Crystal & Space group & System & Theory & Result \\
\hline
Y$_4$Hf$_7$Zr$_3$Sb$_3$As$_5$ & I4/m & - & ML-r2SCAN meta-GGA & formation enthalpy -0.98 eV per atom \\
Cd$_2$SnSe$_4$ & Imma & (010) surface & ML-r2SCAN meta-GGA & surface energy 0.32 J/m2 \\
amorphous Sb–Te (22 at.% Sb and 78 at.% Te) & - & - & an ML model of a learned potential & mass density ρ$_m$ 6.09 g cm⁻³ \\
MgPt$_4$Al$_3$ & Pmma & (610) surface & ML-r2SCAN meta-GGA & electron work function 4.71 eV \\